Learned estimates of DFT results for known or invented materials (not calculations):

crystal  method  remark  n-type Schottky barrier [eV]
ZrGa₂ on top of Si(001), with segregated S  ML-r²SCAN with HSE06 band edges  this method failed a lab check  0.26
PdSn4 on AlN(000-1)  ML-r²SCAN with HSE06 band edges  this method failed a lab check  2.96
Ni₂B on top of 3C-SiC(110)  ML-r²SCAN with HSE06 band edges  this method failed a lab check  0.62
LaPb₃ on top of AlN(0001)  ML-r²SCAN with HSE06 band edges  this method failed a lab check  2.32
Y₃Ge₅ on top of 6H-SiC(0001)  ML-r²SCAN with HSE06 band edges  this method failed a lab check  0.91
VB on top of InGaAs₂(110)  ML-r²SCAN with HSE06 band edges  this method failed a lab check  -0.19
ScNiSi on top of CdTe(001)  ML-r²SCAN with HSE06 band edges  this method failed a lab check  0.34
PdSn₄ on top of c-BN(001)  ML-r²SCAN with HSE06 band edges  this method failed a lab check  3.27
Ta₅Si₃ on top of SiGe(001)  ML-r²SCAN with HSE06 band edges  this method failed a lab check  0.65
YRh on top of diamond(111)  ML-r²SCAN with HSE06 band edges  this method failed a lab check  4.14
Hf₂Ga₃ on top of BAs(001)  ML-r²SCAN with HSE06 band edges  this method failed a lab check  1.14
TiNi₂Ga on top of AlGaN₂(101̄0)  ML-r²SCAN with HSE06 band edges  this method failed a lab check  1.61
YC₂ on top of N-terminated diamond(001)  ML-r²SCAN with HSE06 band edges  this method failed a lab check  3.35
Fe on top of Ga₂AsSb(001)  ML-r²SCAN with HSE06 band edges  this method failed a lab check  0.14
VGe₂ on top of AlGaN₂(0001̄)  ML-r²SCAN with HSE06 band edges  this method failed a lab check  1.69
MoP on GaAs(110)  ML-r²SCAN with HSE06 band edges  this method failed a lab check  0.57